Estimates, from a fitted model

# ML-estimated compression modulus [GPa]; ML-estimated temperature of fusion [kelvin]; ML-estimated atomic volume [Å³]; ML-estimated thermal conductivity κ [W/(m K)]; ML-estimated shear modulus [GPa]
YbRh₂Si₁.₉₄B₀.₀₆ is 178 1950 15.71 23.6 73
Dy₂S₅Zr is 90 1846 19.89 1.54 46.6
EuS₃Tb is 79 1741 22.6 1.73 34.4
gallane is 8.8 233 13.24 6.0 7.9
MnGa0.2B0.8 is 185 1691 9.51 17.1 121
Fe₁.₀₈Te₀.₇Se₀.₃ is 35.6 1208 20.2 2.77 20.7
MgAl2 is 62 984 18.66 149 27.6
Ba₂Bi₂CaCu₂O₈ is 65 1438 15.36 1.59 40.6